{"formula": "glassy aluminum-tin-tellurium-sulfur (24 at.% Al, 14 at.% Sn, 46 at.% Te and 16 at.% S)", "xc": "ML-r²SCAN+rVV10", "remark": "a learned potential made the glass", "formation energy E_f [eV/atom]": -0.46}
{"formula": "InSiS3", "sg": "C2/m", "case": "bromine substituting for sulfur", "xc": "ML-hybrid DFT (HSE06)", "remark": "further charges may be stable", "(0/+) thermodynamic transition level above the valence band edge [eV]": 1.95}
{"formula": "BiNiSe", "sg": "P3m1", "xc": "ML-DFT (r2SCAN)", "bulk modulus B_0 [GPa]": 51.4}
{"formula": "amorphous B2Ge2O7 on GaN", "xc": "ML-r²SCAN with hybrid band edges", "remark": "a learned potential made the glass; this method failed a lab check", "conduction band offset of B2Ge2O7 with respect to GaN [eV]": 2.39}